# A fitted model's guesses for known or invented materials (not first-principles results)

crystal, space group, method, density [g/cm³]
Tl9BaTe6, I4/m, ML-DFT-r2SCAN, 8.15